Machine-learning estimates, not calculations

estimated HSE06 predicts that a nearest-neighbor pair of the Hf vacancy and B at a Hf site in monoclinic HfO2 has a binding energy at E_F = mid-gap of 0.41 eV.